Estimates for ideal, clean interfaces

compound, theory, remark, work of separation [J/m2]
R-3m CuGaO2(11-20) on I41/a CaWO4(112), ML-estimated r²SCAN+rVV10, -, 1
AgMg(110) on PtSi(210) (MnP structure), ML-estimated r²SCAN+rVV10, "this method has passed no lab check, and failed one on pairs that react", 2.1